Surrogate-model predictions

tetragonal scandium phosphate (110) covered by monoclinic niobium ditelluride (20-1); estimated r2SCAN+rVV10 (remark: this method failed a lab check: work of separation); interface separation energy: 0.2 J/m2
Pm-3m TiIr3(110) on I-42d CuBSe2(101); estimated r2SCAN+rVV10 (remark: this method failed a lab check: work of separation); interface separation energy: 2.7 J/m2
gallium (010) bonded to rutile-structured titanium dioxide (100); estimated r2SCAN+rVV10 (remark: this method failed a lab check: a work of adhesion's change between two substrates); work of interfacial separation per unit area: 0.5 J/m2
P63/mmc Lu(10-10) on P42/mnm IrO2(101); estimated r2SCAN+rVV10; interface separation energy: 6.1 J/m2
orthorhombic Nb₃B₄ (001) covered by orthorhombic Fe₃Al₂Si₄ (001); estimated r2SCAN+rVV10; interface separation energy: 4.6 J/m2
P-4m2 CdZnTe2(112) [zincblende (110)] on P6222 CrSi2(10-10); estimated r2SCAN+rVV10; interface separation energy: 1.5 J/m2
β-BiF₃ (010) covered by tetragonal Rb₂CaH₄ (001); estimated r2SCAN+rVV10; interface separation energy: 0.3 J/m2
α-W (110) covered by CrB-type nickel monoboride (010); estimated r2SCAN+rVV10; interface separation energy: 4.5 J/m2